Output of a DFT surrogate for possibly hypothetical materials:

When Ba5AgP3 (P63/mcm) is calculated with ML-DFT (r2SCAN), the static permittivity is 31.4.